Estimated by a model fitted to DFT

Within surrogate r²SCAN+rVV10, Fm-3m LaS(100) on Cmcm TaB(111) is found to have an ideal work of separation (W_sep) of 1.81 J/m^2.
Within surrogate r²SCAN+rVV10, the Be (10-10) (P6_3/mmc)/FePt (100) (P4/mmm) interface is found to have an ideal work of separation (W_sep) of 5.23 J/m^2.
Within surrogate r²SCAN+rVV10, the HfTe5 (010) (Cmcm)/TiSi2 (021) (Cmcm) interface is found to have an ideal work of separation (W_sep) of 0.6 J/m^2.
the MoO2 (100) (P2_1/c)/Hf (10-11) (P6_3/mmc) interface was studied in surrogate r²SCAN+rVV10, where its ideal work of separation (W_sep) equals 3.5 J/m^2.
Im-3m Cs(100) on I4/mmm Ba2ZrO4(001) was studied in surrogate r²SCAN+rVV10 (remark: this method failed a lab check: work of separation), where its ideal work of separation (W_sep) equals 0.21 J/m^2.
Within surrogate r²SCAN+rVV10, the TiAl (110) (P4/mmm)/Nb (111) (Im-3m) interface is found to have an ideal work of separation (W_sep) of 3.39 J/m^2.
Within surrogate r²SCAN+rVV10, the AuSn (10-10) (P6_3/mmc)/Sr2TiO4 (110) (I4/mmm) interface (remark: this method failed a lab check: work of separation) is found to have an ideal work of separation (W_sep) of 0.6 J/m^2.
Within surrogate r²SCAN+rVV10, the Ti3AlC (100) (Pm-3m)/LaRh (001) (Cmcm) interface is found to have an ideal work of separation (W_sep) of 2.64 J/m^2.
Within surrogate r²SCAN+rVV10, C2/m Ni3Sn4(001) on P42/mnm MnO2(100) (remark: this method failed a lab check: work of separation) is found to have an ideal work of separation (W_sep) of 1.58 J/m^2.
Within surrogate r²SCAN+rVV10, the Sc2Si2O7 (110) (C2/m)/NaF (100) (Fm-3m) interface is found to have an ideal work of separation (W_sep) of 0.82 J/m^2.
Within surrogate r²SCAN+rVV10, I41md TaAs(103) on Fm-3m AgBr(100) (remark: this method failed a lab check: work of separation) is found to have an ideal work of separation (W_sep) of 0.75 J/m^2.
the MgAu (111) (Pm-3m)/BaSrTi2O6 (110) (I4mm) [perovskite (100)] interface was studied in surrogate r²SCAN+rVV10 (remark: this method failed a lab check: work of separation), where its ideal work of separation (W_sep) equals 1.74 J/m^2.
CuZn(110) on TaN(11−20) (ε-TaN structure) was studied in surrogate r²SCAN+rVV10 (remark: this method has passed no lab check, and failed one on pairs that react), where its separation work equals 1.86 J/m^2.
the KBr (100) (Fm-3m)/Ba2HfS4 (001) (I4/mmm) interface was studied in surrogate r²SCAN+rVV10, where its ideal work of separation (W_sep) equals 0.29 J/m^2.
Within surrogate r²SCAN+rVV10, the MoO2 (10-1) (P2_1/c)/InBi (102) (P4/nmm) interface is found to have an ideal work of separation (W_sep) of 0.6 J/m^2.
the FeAs2 (001) (Pnnm)/CdF2 (110) (Fm-3m) interface was studied in surrogate r²SCAN+rVV10, where its ideal work of separation (W_sep) equals 1.11 J/m^2.
the Bi (01-12) (R-3m)/YScO3 (100) (Pnma) interface was studied in surrogate r²SCAN+rVV10 (remark: this method failed a lab check: work of separation), where its ideal work of separation (W_sep) equals 0.5 J/m^2.
the MnIr (101) (P4/mmm)/Ti (10-10) (P6_3/mmc) interface was studied in surrogate r²SCAN+rVV10, where its ideal work of separation (W_sep) equals 4.67 J/m^2.
the Bi (0001) (R-3m)/CrB4 (101) (Pnnm) interface was studied in surrogate r²SCAN+rVV10, where its ideal work of separation (W_sep) equals 1.06 J/m^2.
the KSmS2 (10-14) (R-3m)/PbTiO3 (110) (Pm-3m) interface was studied in surrogate r²SCAN+rVV10, where its ideal work of separation (W_sep) equals 0.94 J/m^2.
the SrHg (111) (Pm-3m)/YOF (0001) (R-3m) interface was studied in surrogate r²SCAN+rVV10 (remark: this method failed a lab check: work of separation), where its ideal work of separation (W_sep) equals 0.55 J/m^2.
Within surrogate r²SCAN+rVV10, the GaSb (110) (F-43m)/Li3NbO4 (110) (I-43m) interface is found to have an ideal work of separation (W_sep) of 0.47 J/m^2.
the Nb3B4 (001) (Immm)/VB (010) (Cmcm) interface was studied in surrogate r²SCAN+rVV10, where its ideal work of separation (W_sep) equals 4.94 J/m^2.
Pmmn CuTe(001) on I4/mcm Co2B(101) was studied in surrogate r²SCAN+rVV10, where its ideal work of separation (W_sep) equals 1.23 J/m^2.